Rough figures, taken from calculations and perturbed at random.

Q: What is the approximate DFT (r2SCAN) relative energy of the most stable configuration found at 3.43 Å separation (q = +1, closest pair set to zero) for the complex formed by F incorporated on the O sublattice and Ga incorporated on the Al sublattice in corundum (alumina)? A: 0.14 eV.
The approximate r2SCAN+rVV10 with HSE06 band edges functional places the valence-band offset (Ga$_2$O$_3$ minus AlF$_3$) for R-3c Ga2O3(0001) on R-3c AlF3(10-11) at about 2.63 eV.
Our approximate hybrid DFT (HSE06) estimate of the energy of segregation to the interface from within Si$_{0.5}$Ge$_{0.5}$ for Zn in place of Ge or Si at the interface of Si0.5Ge0.5 on Si(111) (1.95×10¹⁴ per cm²) (remark: the alloy is an ordered stand-in) is about 0.1 eV.
We report the approximate DFT (r2SCAN) relative energy of the most stable configuration found at 3.23 Å separation (q = +3, closest pair set to zero) for the complex formed by F incorporated on the O sublattice and Sn incorporated on the Zn sublattice in B4 zinc oxide as about -0.4 eV.
Approximate DFT (r2SCAN) predicts the E$_{seg}$,min for the Ir host with Rh solute at T = 800 K to be about 0.0 eV.
Property: grain-boundary segregation free energy ΔG$_{seg}$; system: the Pt host with N solute at T = 800 K; approximate DFT (r2SCAN) value: -0.12 eV.
The short answer is that the approximate PBE0 pair binding energy (> 0 is attractive) for $\mathrm{H_{i}}^{-1}$ + $\mathrm{H_{i}}^{+1}$ → ($\mathrm{H_{i}}$-$\mathrm{H_{i}}$)$^{0}$ for interstitial H next to interstitial H in HfSiO4 (I41/amd) is 1.75 eV.
The migration energy in the (0 0 1) plane obtained with approximate hybrid DFT (HSE06) for F migration by the vacancy mechanism in La2O3 (P-3m1, hexagonal, on O's site, paired with a vacancy of O, charge +1) (remark: At the highest saddle the closed shell isn't the lowest electronic state; In r2SCAN a state with 2 unpaired electrons is lower at the lowest form or the saddle, and no path was calculated in it) is about 2.03 eV.
Question: For the complex formed by Se incorporated on the P sublattice and Zn incorporated on the In sublattice in cubic indium phosphide (F$\bar{4}$3m), what is the pair binding energy (> 0 is attractive) for Fermi level in the middle of the gap in approximate hybrid DFT (HSE06)? Answer: 0.9 eV.
Method: approximate DFT (r2SCAN); property: energy of segregation to the interface from within GaN; structure: F as an interstitial at the interface of Al0.25Ga0.75N on GaN(0001) (0.95×10¹⁴ per cm²); value: about -0.18 eV.
Within approximate r2SCAN (VASP, relaxed), the impurity segregation energy from the bulk for an amorphous Ti$_{0.33}$(Si,Ge)0.67 contact on Si$_{0.5}$Ge$_{0.5}$ (sample 2) with the Ge atom at site 3 of layer 1 (coordinated to 1 Ti, 2 Ge and 1 Si) replaced by Se comes to -1.4 eV.
Method: approximate r2SCAN (Ansatz, unrelaxed); property: impurity segregation energy from the bulk; structure: the antimony dopant replacing silicon at site 3 of plane 2, next to 1 Ti, 2 Ge and 2 Si atoms, at the interface between Si$_{0.5}$Ge$_{0.5}$ and amorphous Ti$_{0.62}$(Si,Ge)0.38 (sample 2); value: -0.52 eV.
Approximate DFT (r2SCAN) puts the migration barrier E$_m$ in the [0 0 1] direction for migration of the In interstitial in polar orthorhombic hafnium oxide (singly positive) at 0.95 eV.
Here the (-3/-2) thermodynamic transition level above the valence band edge for the complex formed by the Mg vacancy and the Mg vacancy in rock-salt magnesium oxide is given by approximate DFT (r2SCAN) as about 1.5 eV.
In the case of Cr migration by the interstitial mechanism in Al2O3 (C2/m, θ-phase, charge 0, unpaired electrons: 4), the upper-bound migration energy E$_m$ parallel to the (2 0 1) plane from approximate DFT (r2SCAN) is 2.7 eV.
Going by approximate hybrid DFT (HSE06), the barrier to long-range migration in three dimensions for migration of the Ag interstitial in zinc-blende aluminum arsenide (singly positive) should be 0.7 eV.
For reference, the approximate hybrid DFT (HSE06) barrier to long-range migration in three dimensions for migration of the P interstitial in 3C-silicon carbide (singly positive, unpaired electrons: 2) (remark: If the spin changes on the way, to 0 unpaired electrons, the barrier in HSE06 could be as low as 2.20 eV) is 2.75 eV.
